Surrogate-model predictions

We ran ML-r2SCAN+rVV10 on the hexagonal Pm (0001)/FeB-type ZrGe (110) interface and found that its work of separation is 2.42 J/m². When the tetragonal VNi3 (101)/rhombohedral RbNdSe2 (0001) interface is calculated with ML-r2SCAN+rVV10 (remark: this method failed a lab check: work of separation), the work of separation is 0.58 J/m². When Fm-3m PaN(111) on Im-3m W(111) is calculated with ML-r2SCAN+rVV10, the work of separation is 4.15 J/m². We ran ML-r2SCAN+rVV10 on the cubic CsCl (110)/spinel ZnCr2O4 (100) interface and found that its work of separation is 0.7 J/m².